{"formula": "cubic Ta6Rh8Be15", "sg": "Fm-3m, cubic", "xc": "ML-r2SCAN", "shear modulus [GPa]": 108}
{"formula": "tetragonal NbSe3I", "sg": "P-421m, tetragonal", "xc": "ML-r²SCAN+rVV10", "shear modulus [GPa]": 13.5}
{"formula": "FeZn6In", "sg": "C2", "xc": "ML-r2SCAN", "shear modulus [GPa]": 34.8}
{"formula": "PuRe2I9", "sg": "P21/m", "xc": "ML-r²SCAN+rVV10", "shear modulus [GPa]": 7.4}
{"formula": "rhombohedral ZnHfN2", "sg": "R-3m, rhombohedral", "xc": "ML-r²SCAN+rVV10", "shear modulus [GPa]": 75}
{"formula": "orthorhombic Sc5ZrPd6", "sg": "Immm, orthorhombic", "xc": "ML-r2SCAN", "shear modulus [GPa]": 34.6}
{"formula": "hexagonal Y3RuIn3Ge2", "sg": "P-62m, hexagonal", "xc": "ML-r2SCAN", "shear modulus [GPa]": 56}
{"formula": "monoclinic MnCr4Pd3N2", "sg": "C2/c, monoclinic", "xc": "ML-r2SCAN", "shear modulus [GPa]": 79}
{"formula": "tetragonal TbRh2Si2", "sg": "I4/mmm, tetragonal", "xc": "ML-r2SCAN", "shear modulus [GPa]": 99}
{"formula": "Cr7FeCo2Si14Ir7", "sg": "Pm-3m", "xc": "ML-r2SCAN", "shear modulus [GPa]": 107}
{"formula": "Sr3La3Ni4O12", "sg": "Cmmm", "xc": "ML-r²SCAN+U", "shear modulus [GPa]": 71}
{"formula": "GdSnFe", "sg": "P-62m", "xc": "ML-r2SCAN", "shear modulus [GPa]": 46.9}
{"formula": "hexagonal Gd3Pd2Tl3", "sg": "P-62m, hexagonal", "xc": "ML-r2SCAN", "shear modulus [GPa]": 29.5}
{"formula": "monoclinic SbOI3", "sg": "C2, monoclinic", "xc": "ML-r²SCAN+rVV10", "shear modulus [GPa]": 7.7}
{"formula": "monoclinic CoCu2GeAs3", "sg": "C2/m, monoclinic", "xc": "ML-r²SCAN+rVV10", "shear modulus [GPa]": 42.8}
{"formula": "F3In4Al4", "sg": "Immm", "xc": "ML-r2SCAN", "shear modulus [GPa]": 13.7}
{"formula": "trigonal CdMnTeO6", "sg": "P321, trigonal", "xc": "ML-r²SCAN+U", "shear modulus [GPa]": 63}
{"formula": "orthorhombic TiVCuSi5MoPt", "sg": "Pmmm, orthorhombic", "xc": "ML-r2SCAN", "shear modulus [GPa]": 114}
{"formula": "triclinic Mn13Cr13Pd4", "sg": "P-1, triclinic", "xc": "ML-r2SCAN", "shear modulus [GPa]": 61}
{"formula": "monoclinic Ca3Mn2P4", "sg": "C2/m, monoclinic", "xc": "ML-r2SCAN", "shear modulus [GPa]": 36.8}
{"formula": "rhombohedral Pt4AlSi3", "sg": "R3, rhombohedral", "xc": "ML-PBEsol", "shear modulus [GPa]": 47.1}
{"formula": "triclinic CsLa4AlTiNb4O20", "sg": "P-1, triclinic", "xc": "ML-r2SCAN", "shear modulus [GPa]": 28.3}
{"formula": "trigonal Pt3Ga5Ge", "sg": "P3m1, trigonal", "xc": "ML-r2SCAN", "shear modulus [GPa]": 21.9}
{"formula": "rhombohedral ZnIn4Sb4Te", "sg": "R3m, rhombohedral", "xc": "ML-r²SCAN+rVV10", "shear modulus [GPa]": 22.1}